crystal; symmetry; theory; width of hyperbolic range [eV]
CuY5Si4; P4/mmm, No. 123; ML-r2SCAN; 0.00
TaFe5Ni2IrRh; P-3m1; ML-r2SCAN; 0.00